Surrogate-model predictions

Task: estimate the ML-predicted r²SCAN+rVV10 result for C15 MgCu2 (110) on a cubic MgAu (100) substrate.
Answer: ideal work of separation 2.6 J/m2